Machine-learning estimates, not calculations

formula  functional  remark  result
LiTa3O8(110) on cubic C(110)  ML-predicted r2SCAN+rVV10  -  work per unit area to separate the interface into two free surfaces 1.12 J m⁻²
Ti5Si3(0001) on UO2F2(0001)  ML-predicted r2SCAN+rVV10  this method failed a lab check: work of separation  work per unit area to separate the interface into two free surfaces 2.27 J m⁻²
NdZn(111) on LaB6(111)  ML-predicted r2SCAN+rVV10  -  work per unit area to separate the interface into two free surfaces 2.17 J m⁻²
Gd2BiO2(001) on YbIn(110)  ML-predicted r2SCAN+rVV10  -  work per unit area to separate the interface into two free surfaces 1.65 J m⁻²
Pd7Se4(010) on ScNbO4(010)  ML-predicted r2SCAN+rVV10  this method failed a lab check: work of separation  work per unit area to separate the interface into two free surfaces 0.76 J m⁻²
CaMoO4(001)/Ca(111) interface  ML-predicted r2SCAN+rVV10  this method failed a lab check: a work of adhesion's change between two substrates  reversible work per unit area to separate the interface into two free surfaces 1.25 J m⁻²
Ni3Sn4(001) on SnF4(001)  ML-predicted r2SCAN+rVV10  this method failed a lab check: work of separation  work per unit area to separate the interface into two free surfaces 0.48 J m⁻²
rhombohedral BaTiO3(11-20) on HgI2(001)  ML-predicted r2SCAN+rVV10  -  work per unit area to separate the interface into two free surfaces 0.32 J m⁻²